| formula | space group | method | result |
|---|---|---|---|
| ScGaFe2Se5 | C2/c | ML-r2SCAN+rVV10 | αV/3 at room temperature 10.1 10⁻⁶/K |
| TiAgAu | P4/nmm | ML-r2SCAN, quasi-harmonic to first order | r²SCAN orientation-averaged coefficient of linear thermal expansion at room temperature 13.9 10⁻⁶/K |
| Np5S4 | I4/m | ML-r2SCAN | αV/3 at room temperature 11.8 10⁻⁶/K |
| Na2ScAlS4 | P2/m | ML-r2SCAN+rVV10 | αV/3 at room temperature 16.7 10⁻⁶/K |
| Sr3AlP3 | P63/m | ML-r2SCAN+rVV10 | αV/3 at room temperature 11.3 10⁻⁶/K |
| Ga2FeTc3Ge7 | Cmcm | ML-r2SCAN, quasi-harmonic to first order | r²SCAN orientation-averaged coefficient of linear thermal expansion at room temperature 11.2 10⁻⁶/K |
| Sc6AsSe3S2 | C2/m | ML-r2SCAN, quasi-harmonic to first order | r²SCAN orientation-averaged coefficient of linear thermal expansion at room temperature 12.6 10⁻⁶/K |
| Zn11Si2SbAs6P3 | C2 | ML-r2SCAN | αV/3 at room temperature 9.6 10⁻⁶/K |
| Te5Al2Sb6 | P2_1/m | ML-r2SCAN+rVV10, quasi-harmonic to first order | r²SCAN orientation-averaged coefficient of linear thermal expansion at room temperature 10.7 10⁻⁶/K |
| Zr3OsB4 | Pmmm | ML-r2SCAN, quasi-harmonic to first order | r²SCAN orientation-averaged coefficient of linear thermal expansion at room temperature 5.6 10⁻⁶/K |
| Sn2Nb2O7 | C2/c | ML-r2SCAN | αV/3 at room temperature 5.6 10⁻⁶/K |
| Ag2ScSbO5 | P3 | ML-r2SCAN | αV/3 at room temperature 8.7 10⁻⁶/K |
| Ti5InSb2 | I4/mcm | ML-r2SCAN, quasi-harmonic to first order | r²SCAN orientation-averaged coefficient of linear thermal expansion at room temperature 10.0 10⁻⁶/K |
| Ba3TeO6 | P21/c | ML-r2SCAN | αV/3 at room temperature 9.5 10⁻⁶/K |
| Cu2SiO4 | Pnma | ML-r2SCAN | αV/3 at room temperature 7.3 10⁻⁶/K |
| Lu2GeO5 | C2/c | ML-r2SCAN | αV/3 at room temperature 5.2 10⁻⁶/K |
| Ba3Al2Si6O18 | P6/mcc | ML-r2SCAN, quasi-harmonic to first order | r²SCAN orientation-averaged coefficient of linear thermal expansion at room temperature 4.1 10⁻⁶/K |
| LuAgMg2S4 | Cmmm | ML-r2SCAN, quasi-harmonic to first order | r²SCAN orientation-averaged coefficient of linear thermal expansion at room temperature 16.9 10⁻⁶/K |
| Na10Pu3BO15 | P2_1/c | ML-r2SCAN, quasi-harmonic to first order | r²SCAN orientation-averaged coefficient of linear thermal expansion at room temperature 19.6 10⁻⁶/K |
| CdGeAs2 | I-42d | ML-r2SCAN, quasi-harmonic to first order | r²SCAN orientation-averaged coefficient of linear thermal expansion at room temperature 6.5 10⁻⁶/K |
| Sc4Cu4MoS6 | C2/c | ML-r2SCAN, quasi-harmonic to first order | r²SCAN orientation-averaged coefficient of linear thermal expansion at room temperature 14.0 10⁻⁶/K |
| Sr4SnBi | P4/mmm | ML-r2SCAN+rVV10, quasi-harmonic to first order | r²SCAN orientation-averaged coefficient of linear thermal expansion at room temperature 16.5 10⁻⁶/K |
| CdSiTeO6 | P312 | ML-r2SCAN, quasi-harmonic to first order | r²SCAN orientation-averaged coefficient of linear thermal expansion at room temperature 6.2 10⁻⁶/K |
| PrIn3Ag3Hg5Pd | Cm | ML-r2SCAN | αV/3 at room temperature 21.6 10⁻⁶/K |